# Surrogate-model predictions for known or invented materials (not simulated directly)

ML-r2SCAN+rVV10 with HSE06 band edges run on Au(111) (Fm3̄m)/TlF(100) (Pbcm) Schottky contact (remark: this method failed a lab check) finished: electron barrier = 1.57 eV
ML-r2SCAN+rVV10 with HSE06 band edges run on Pmmn Cu3Al(100) on F-43m InSb(110) (remark: this method failed a lab check) finished: electron barrier = -0.29 eV